Estimated by a model fitted to DFT

ML-estimated HSE06 predicts that B at a Ge site paired with La at a Ge site in germanium has an association energy for B_Ge(-1) + La_Ge(+1) → B_Ge–La_Ge(0) of 0.8 eV.

surrogate HSE06 predicts that the Y_Si substitutional defect as a nearest neighbour of a vacancy left by a missing Si atom in beta-Si3N4 in P63/m has a binding energy (positive if they attract) (Y_Si(-1) + v_Si(0) → Y_Si–v_Si(-1)) of 1.99 eV.

ML-estimated HSE06 gives Si on the Ge sublattice immediately neighbouring Li at a site normally held by Ge in argutite (GeO2) a defect-pair binding energy for Li_Ge(+1) + Si_Ge(0) → Li_Ge–Si_Ge(+1) of 0.43 eV.

ML-HSE06 gives Mg replacing a Si atom beside B at a Si site in HfSiO4 in I41/amd a charge-conserving binding energy for B_Si(-1) + Mg_Si(0) → B_Si–Mg_Si(-1) of 1.1 eV.

ML-HSE06 predicts that Ta replacing a Hf atom beside a Sc atom occupying a Hf site in monoclinic HfO2 has a binding energy (positive if they attract) (Sc_Hf(0) + Ta_Hf(+1) → Sc_Hf–Ta_Hf(+1)) of 0.07 eV.

ML-predicted HSE06 gives the nearest-neighbour configuration of Li at a site normally held by Ga and Sr occupying one Ga site in wurtzite GaN a binding energy (positive if they attract) (between neutral defects) of 1.83 eV.

ML-predicted HSE06 predicts that a complex of substitutional barium on the indium sublattice and interstitial nitrogen in bixbyite In2O3 has a complex binding energy for total charge +1 of 1.18 eV.

ML-predicted HSE06 predicts that a complex of Ag on the Si site and substitutional Au on the Si sublattice in silicon has a pair binding energy for a Fermi level at the valence band's top of 1.47 eV.

ML-estimated HSE06 gives P at a Si site beside Fe substituting for Si in α-quartz SiO2 a fixed-charge binding energy for Fe_Si(0) + P_Si(+1) → Fe_Si–P_Si(+1) of 0.31 eV.

ML-estimated HSE06 predicts that an oxygen atom occupying an arsenic site next to interstitial lithium in zinc-blende GaAs has an energy released by the reaction O_As(+1) + Li_i(+1) → O_As–Li_i(+2) of -0.14 eV.

ML-predicted HSE06 predicts that the Ca_Ga-Y_Ga complex in β-Ga2O3 has a binding energy of the pair in charge state +1 of 0.19 eV.

ML-predicted HSE06 gives Sb replacing a Ce atom beside an In atom occupying a Ce site in fluorite CeO2 a binding energy associated with In_Ce(-1) + Sb_Ce(-1) → In_Ce–Sb_Ce(-2) of 0.13 eV.

ML-predicted HSE06 gives a nearest-neighbor pair of a C_i interstitial and substitutional In on the Ca sublattice in CaF2 in Fm-3m a binding energy (positive if they attract) (Fermi level at the conduction band's bottom) of 0.32 eV.

ML-estimated HSE06 gives Ca on the Zn site beside a C_Zn substitution in wurtzite ZnO a binding energy (positive if they attract) (Fermi level at the valence band's top) of 0.49 eV.

estimated HSE06 gives beryllium at a silicon site next to an extra, interstitial nitrogen atom in 4H-SiC a binding energy of the 0 complex of 2.85 eV.

ML-predicted HSE06 predicts that the nearest-neighbour configuration of the In-on-Ga substitution and the In_Ga substitutional defect in zinc-blende GaP in F-43m has a pair binding energy for a Fermi level at the conduction band's bottom of 0 eV.